Approximate values: calculated results with some random noise added.

Method: approximate dielectric-dependent hybrid with spin–orbit coupling; property: electron barrier from the first layer into the second; structure: the β-Ga$_{1.75}$Al$_{0.25}$O$_3$/β-Ga$_2$O$_3$ heterojunction, strained to β-Al$_{0.75}$Ga$_{1.25}$O$_3$ (010); value: about -0.4 eV.
Approximate r²SCAN | a MnTa/a-ZrO$_2$ stack (remark: a learned potential made the glass) | unrelaxed work of separation | 3.66 J/m²
Based on approximate r2SCAN+rVV10, the work of separation for orthorhombic RuP$_2$(101) covered by hexagonal YSi$_2$(10$\bar{1}$0) (remark: this method failed a lab check: work of separation) is estimated at about 2.97 J/m².
The entry for Y solute in Ta at 400 K records the approximate r²SCAN free energy of segregation to grain boundaries as -1.17 eV.
Turning to the rhombohedral KSmS$_2$(10$\bar{1}$4)/orthorhombic BaZnF$_4$(010) interface (remark: 4f levels left out), the approximate r2SCAN+rVV10 with HSE06 band edges valence offset (film less substrate) amounts to 3.9 eV.
Evaluating the segregation energy (from the interior of Si0.5Ge0.5) for As in place of Ge or Si at the interface of Si0.5Ge0.5 on Si(001) (1.69×10¹⁴ per cm²) (remark: the alloy is an ordered stand-in) with approximate HSE06 gives about 0.00 eV.
Approximate r2SCAN+rVV10 | GeSe monolayer supported on HfTe$_2$ | unrelaxed work of separation | about 0.1 J/m²
The value we adopt for the approximate r²SCAN lowest energy found relative to the nearest pair (charge +2, 3.74 Å apart) of a fluorine–aluminum defect pair (F$_\text{N}$–Al$_\text{Ga}$) in wurtzite gallium(III) nitride (P6$_3$mc, hexagonal) is about -0.11 eV.
For a carbon–carbon defect pair (C$_\text{Si}$–C$_\text{Si}$) in 3C-carborundum (F$\bar{4}$3m, cubic), approximate HSE06 gives the binding energy (positive if they attract) (between neutral defects) as about 0.03 eV.
We consider hexagonal AgCoO$_2$(0001) contacted by bct In(101) (remark: this method failed a lab check: a barrier's change between two metals on one substrate), for which the approximate r2SCAN+rVV10 with HSE06 band edges electron barrier is about 1.46 eV.
The approximate r2SCAN+rVV10 with HSE06 band edges result for the conduction offset (film less substrate) of the CaFe2O4-type SrY$_2$O$_4$(100)/chalcopyrite CaGeN$_2$(110) interface is about -0.17 eV.
Based on approximate HSE06, the partition energy (inside Al0.25Ga0.75As less inside GaAs) for the Ge-for-Al or Ge-for-Ga substitution at the heterointerface of Al$_{0.25}$Ga$_{0.75}$As on (001)-oriented GaAs (impurity sheet density 1.56×10¹⁴ cm⁻²) is estimated at about -0.02 eV.
At the approximate HSE06 level, the transition level above valence band (+2/0) for N on C's site next to interstitial F in 4H-SiC (P63mc) is 0.5 eV.
